Surrogate-model predictions for known or invented materials

ML-r2SCAN predicts that the (210) surface of Co2ZrIn (Fm-3m) has a surface energy of 2.20 J/m2.
ML-r2SCAN+rVV10 predicts that Cu3Au(111) on N-ended Ta2N(0001) (ε-Fe2N structure) (remark: this method failed a lab check) has a work of separation of 1.71 J/m².
ML-r2SCAN+rVV10 gives MoSi-terminated W5Si3-type Mo5Si3 (110) with a La (111) overlayer (remark: this method failed a lab check) a work of separation of 3.11 J/m².
ML-r2SCAN predicts that amorphous Zn59Al41 (remark: a learned potential made the glass) has a formation energy of -0.02 eV/atom.